# Estimates from a network trained on simulations for materials that may not exist (not first-principles results)

Within ML-r2SCAN+rVV10 with HSE06 band edges, the trigonal BaZnO2(01-12)/TiO2(101) [I41/amd] interface is found to have a valence-band offset (BaZnO2 minus TiO2) of 0.8 eV.